Estimated by a model fitted to DFT

[ML-r²SCAN+rVV10] MgSc2S4 (110)/La2TiO5 (001): work of separation (WoS) = 1.21 J m⁻²
[ML-r²SCAN+rVV10] V6Si5 (011)/TiRu (110): work of separation (WoS) = 3.99 J m⁻²
[ML-r²SCAN+rVV10] TiGe2 (111)/Sc5Si3 (10-10): work of separation (WoS) = 2.57 J m⁻²
[ML-r²SCAN+rVV10] AuSn4 (001)/TaN (10-10) [P-6m2]: work of separation (WoS) = 0.86 J m⁻²
[ML-r²SCAN+rVV10] Ir2P (110)/ScAlN2 (010) [wurtzite (10-10)] (remark: this method failed a lab check: work of separation): work of separation (WoS) = 2.44 J m⁻²
[ML-r²SCAN+rVV10] TbAs (100)/Sr3As4 (110) (remark: this method failed a lab check: work of separation): work of separation (WoS) = 0.88 J m⁻²
[ML-r²SCAN+rVV10] HgCdTe2 (100) [zincblende (110)]/Si3Ge (112) [diamond structure (110)]: work of separation (WoS) = 1.33 J m⁻²
[ML-r²SCAN+rVV10] Pm-3m TaIr3(100) on Pm-3m RbAu(110) (remark: this method failed a lab check: work of separation): work of separation (WoS) = 1.84 J m⁻²
[ML-r²SCAN+rVV10] I4/mmm TiGa3(101) on Fm-3m Rh(110): work of separation (WoS) = 4.96 J m⁻²
[ML-r²SCAN+rVV10] InPO4 (011)/SnO (001): work of separation (WoS) = 0.73 J m⁻²
[ML-r²SCAN+rVV10] MoC (10-10)/Ru (10-10): work of separation (WoS) = 5.59 J m⁻²
[ML-r²SCAN+rVV10] tetragonal YSi2 (001)/TiSe2 (0001): work of separation (WoS) = 0.45 J m⁻²
[ML-r²SCAN+rVV10] TiAl-ended Ti3AlN (111) (antiperovskite structure)/Pt (001) interface (remark: this method has passed no lab check, and failed one on pairs that react): interfacial cleavage energy = 6.04 J m⁻²
[ML-r²SCAN+rVV10] Fm-3m Ni(110) on Fd-3m LaRh2(100): work of separation (WoS) = 3.27 J m⁻²
[ML-r²SCAN+rVV10] Cu2SnTe3 (010)/Ta2B (001): work of separation (WoS) = 2.53 J m⁻²
[ML-r²SCAN+rVV10] Im-3m Mo(110) on R-3m Y2C(0001): work of separation (WoS) = 3.04 J m⁻²
[ML-r²SCAN+rVV10] HfC (100)/Y4C5 (010): work of separation (WoS) = 1.87 J m⁻²
[ML-r²SCAN+rVV10] Ni3Si (111)/hexagonal Co (10-10): work of separation (WoS) = 4 J m⁻²
[ML-r²SCAN+rVV10] bcc W (100)/Ca3SnO (100) (remark: this method failed a lab check: work of separation): work of separation (WoS) = 1.45 J m⁻²
[ML-r²SCAN+rVV10] Nb2Se (100)/SnO2 (100) (remark: this method failed a lab check: work of separation): work of separation (WoS) = 2.04 J m⁻²
[ML-r²SCAN+rVV10] TiRe (100)/LaOBr (001) (remark: this method failed a lab check: work of separation): work of separation (WoS) = 0.55 J m⁻²
[ML-r²SCAN+rVV10] Pm-3m HoHg(111) on Pmmn TaNi3(010): work of separation (WoS) = 3.76 J m⁻²
[ML-r²SCAN+rVV10] LiPd (10-10)/MgBr2 (0001) (remark: this method failed a lab check: work of separation): work of separation (WoS) = 0.47 J m⁻²
[ML-r²SCAN+rVV10] Cmcm FeAl6(111) on Im-3m Cr(110): work of separation (WoS) = 3.83 J m⁻²